Values estimated by a neural network for possibly hypothetical materials:

Compound & Space group & Case & Method & Remark & Result \\
\hline
Ni2B(112)–La(111) interface & - & - & ML-r²SCAN+rVV10 & this method failed a lab check & work of separation 3.47 J/m2 \\
Na3Mg2NpS6 & C2/m & interstitial H, in the growth that favours it most & ML-r²SCAN+rVV10 with HSE06 band edges & further charges may be stable & formation energy ΔEf with the Fermi level at the center of the bandgap 1.04 eV \\
B2O4Ra & C2/m, No. 12 & 300 K & ML-r2SCAN meta-GGA & - & lattice thermal conductivity without isotope scattering 3.3 W/m-K \\
NaO3Si & Pmma, No. 51 & single Na ↔ Si site swap, charge: 0 & ML-r²SCAN+rVV10 & - & energy cost of swapping two nearby atoms 3.97 eV \\